Estimated by a model fitted to DFT

We ran surrogate HSE06 on the nearest-neighbour pair of Hf at an interstitial site and the Be_i defect in HfO2 (Pca21) and found that its binding energy (positive if they attract) (Be_i(+2) + Hf_i(+2) → Be_i–Hf_i(+4)) is -0.23 eV.
We ran ML-HSE06 on substitutional Li on the Zr sublattice paired with Mg on the Si site in zircon-type ZrSiO4 and found that its complex binding energy, Li_Zr(-3) + Mg_Si(-2) → Li_Zr–Mg_Si(-5) is -1.84 eV.
When Sn on the Ge site next to substitutional Zn on the Ge sublattice in zinc-blende SiGe (an ordered alloy) is calculated with surrogate HSE06, the binding energy (positive if they attract) (Sn_Ge(0) + Zn_Ge(-2) → Sn_Ge–Zn_Ge(-2)) is -0.01 eV.
When the P_In-Si_In complex in In0.5Ga0.5As, with In and Ga in alternate (001) planes (the real alloy is mostly random) is calculated with estimated HSE06, the binding energy when E_F lies at the valence band's top is -0.46 eV.
When Na on In's site next to Se on P's site in zinc-blende InP is calculated with ML-HSE06, the binding energy (positive if they attract) (Na_In(-2) + Se_P(+1) → Na_In–Se_P(-1)) is 1.01 eV.
We ran ML-HSE06 on the B-on-Al substitution adjacent to one O atom in an interstitial position in α-Al2O3 and found that its energy gain upon B_Al(0) + O_i(0) → B_Al–O_i(0) is 0.95 eV.
We ran estimated HSE06 on Al on C's site next to interstitial N in 4H-SiC and found that its binding energy when E_F lies at the conduction band's bottom is -0.3 eV.
We ran ML-predicted HSE06 on B substituting for Be adjacent to interstitial N in wurtzite BeO and found that its E_B (neutral) is 6.29 eV.
We ran estimated HSE06 on the Ta_Zr-W_Zr complex in monoclinic ZrO2 and found that its binding energy (positive if they attract) (Ta_Zr(+1) + W_Zr(0) → Ta_Zr–W_Zr(+1)) is 0.08 eV.
We ran estimated HSE06 on an interstitial Co atom with an interstitial F atom as its nearest neighbour in zinc-blende ZnTe and found that its binding energy (Fermi level at mid-gap) is 0.57 eV.
When Be on Si's site next to Se on Si's site in silicon is calculated with surrogate HSE06, the binding energy for Be_Si(-2) + Se_Si(+2) → Be_Si–Se_Si(0) is 2.11 eV.
We ran ML-estimated HSE06 on Nb replacing a Ga atom paired with Sn replacing an In atom in crystalline InGaZnO4, with Ga and Zn ordered in rows and found that its binding energy (positive if they attract) (Nb_Ga(+2) + Sn_In(+1) → Nb_Ga–Sn_In(+3)) is -0.52 eV.
We ran surrogate HSE06 on interstitial Ga next to interstitial Li in β-Ga2O3 (C2/m) and found that its association energy for Ga_i(+1) + Li_i(+1) → Ga_i–Li_i(+2) is -0.13 eV.
We ran estimated HSE06 on Si on Cu's site next to interstitial H in cuprite Cu2O and found that its neutral complex dissociation energy is 1.25 eV.
When Se on O's site next to interstitial Cr in cubic Sc2O3 (Ia-3) is calculated with ML-HSE06, the binding energy (positive if they attract) (Se_O(0) + Cr_i(+3) → Se_O–Cr_i(+3)) is 0.44 eV.
When a complex of As at a N site and a Co interstitial in wurtzite GaN is calculated with ML-HSE06, the complex binding energy for total charge +2 is 0.28 eV.
When sodium at a cadmium site beside an Al_Cd substitution in sphalerite-type CdTe is calculated with ML-HSE06, the fixed-charge binding energy (q = 0) is 0.37 eV.
We ran ML-estimated HSE06 on an extra, interstitial O atom beside a Cl_i interstitial in 2H-MoS2 (P63/mmc) and found that its binding energy (attraction positive) for Cl_i(-1) + O_i(0) → Cl_i–O_i(-1) is 0.42 eV.
When a nearest-neighbor pair of magnesium at a boron site and a gallium atom occupying a boron site in bulk hexagonal BN is calculated with estimated HSE06, the stabilization energy of the pair in Ga_B(0) + Mg_B(-1) → Ga_B–Mg_B(-1) is 0.02 eV.
When the Cl_O-Ga_Si complex in hafnon, HfSiO4 is calculated with surrogate HSE06, the binding energy at E_F = the conduction band's bottom is 0.52 eV.
When a nearest-neighbor pair of interstitial manganese and carbon substituting for oxygen in alpha-SnO (P4/nmm) is calculated with ML-estimated HSE06, the binding energy (positive if they attract) (between neutral defects) is 0.88 eV.
We ran surrogate HSE06 on a nearest-neighbor pair of interstitial potassium and calcium in place of one lanthanum atom in hexagonal La2O3 and found that its binding energy, neutral complex from neutral partners is 5.04 eV.
When a nearest-neighbor pair of Si replacing a Sn atom and Mg replacing a Sn atom in cassiterite (SnO2) is calculated with surrogate HSE06, the energy lowering upon pairing, Mg_Sn(+1) + Si_Sn(+1) → Mg_Sn–Si_Sn(+2) is 0.77 eV.
We ran estimated HSE06 on a nearest-neighbor pair of interstitial hydrogen and a chlorine interstitial in zinc-blende GaSb and found that its binding energy, neutral complex from neutral partners is 1.18 eV.
We ran surrogate HSE06 on Ba substituting for Si directly beside a single Cl atom replacing O in orthorhombic Si2N2O and found that its binding energy (positive if they attract) (Ba_Si(0) + Cl_O(+1) → Ba_Si–Cl_O(+1)) is 1.81 eV.
When a B_Si substitution paired with Cd in place of one Si atom in α-quartz SiO2 is calculated with surrogate HSE06, the binding energy (positive if they attract) (B_Si(0) + Cd_Si(0) → B_Si–Cd_Si(0)) is 1.72 eV.
We ran ML-HSE06 on a complex of a N vacancy and a K_i interstitial in wurtzite AlN and found that its E_B (neutral) is 2.94 eV.
When Be on W's site next to O on Se's site in bulk 2H-WSe2 is calculated with ML-HSE06, the energy lowering upon pairing, Be_W(-1) + O_Se(0) → Be_W–O_Se(-1) is 0.32 eV.
When a Cd substitutional on Sr adjacent to the vanadium interstitial in tetragonal strontium titanate (I4/mcm) is calculated with estimated DFT-HSE06, the complex binding energy for Cd_{Sr}× + vanadium_{i}••• + h⁺ → (Cd_{Sr}-vanadium_{i})•••• (positive = bound) is 0.56 eV.
When a complex of substitutional Ta on the Y site and one F atom in place of a host O atom at nearest-neighbour separation in cubic Y2O3 is calculated with surrogate HSE06, the binding energy for E_F pinned at the conduction band's bottom is 0.26 eV.
When substitutional In on the Hf sublattice paired with a Ta atom occupying a Hf site in Hf0.5Zr0.5O2 in hafnia's polar orthorhombic form, with Hf and Zr in alternate (001) planes is calculated with estimated HSE06, the complex binding energy for total charge -1 is 0.05 eV.
When arsenic at a sulfur site next to an extra, interstitial lithium atom in bulk 2H-WS2 is calculated with ML-HSE06, the energy lowering upon pairing, As_S(-1) + Li_i(+1) → As_S–Li_i(0) is 0.59 eV.